Please note that all values here are machine-learned estimates of the indicated method's results, not actual calculations or measurements. Some random noise has been added.

Method: surrogate HSE06; property: trapping energy (energy released when the neutral cluster binds one more neutral interstitial); structure: interstitial Mo trapped by the vacancy-dopant cluster Si4V in α-germanium; value: about 4.0 eV.
With exchange and correlation described by surrogate HSE06, the neutral-interstitial binding energy for Ge containing an interstitial Pt atom attached to a complex of one vacancy and three Be on adjoining lattice sites is about 3.9 eV.
For reference, the surrogate HSE06 E_bind (> 0 is attractive) for neutral defects for the vacancy–tantalum complex (V(Ge)–Ta(Ge)) in zinc-blende SiGe (F-43m, no. 216, an ordered alloy) is 2.6 eV.
The value we adopt for the surrogate HSE06 stepwise interstitial binding energy of the Ag interstitial trapped by the vacancy-centred S3V cluster in silicon-I (remark: all defects neutral) is 2.7 eV.
Q: What is the surrogate HSE06 pairing energy (neutral pair from neutral constituents, energy released on pairing) for W on Ge's site next to W on Si's site in zinc-blende SiGe (F-43m, an ordered alloy)? A: 1.4 eV.
Turning to a dopant-vacancy complex of composition PSnV in α-Ge, the surrogate HSE06 total neutral-cluster binding energy amounts to about 2.4 eV.
For the defect in diamond cubic Si (Fd3̄m) made by adding Sc at an interstitial site to a vacancy with two Mg on neighbouring lattice sites, the incremental binding energy (separate cluster and interstitial minus the combined complex, all neutral) expected from surrogate HSE06 is about 2.6 eV.
Based on surrogate HSE06, the pair binding energy (positive if bound) for neutral defects for a pair made of the Pt interstitial and a Zr-for-Si substitution in zinc blende SiGe (F-43m, chemically ordered alloy) is estimated at about 1.64 eV.
For the pairing energy for neutral defects (isolated defects minus complex) of the Zr_{Ge}–Cu_{Ge} complex in α-Ge, surrogate HSE06 yields 1.5 eV.
The surrogate HSE06 prediction for the binding energy (positive if they attract) (between neutral defects) of a defect pair of Si-site Sc and an Al interstitial defect in zinc-blende Si₀.₅Ge₀.₅ (modeled as an ordered alloy) is about 3.25 eV.
For the defect in diamond cubic Si made by adding an extra Mn atom between lattice sites to a cluster of two Bi substituted next to a vacancy (remark: all defects neutral), surrogate HSE06 gives the binding energy of the added interstitial as 2.0 eV.
Density functional theory with surrogate HSE06 puts the capture energy (drop in energy on adding one neutral interstitial to the neutral cluster) for the Ti_i defect attached to a dopant-vacancy complex of composition Al2V in diamond cubic Si (Fd-3m) at 2.1 eV.
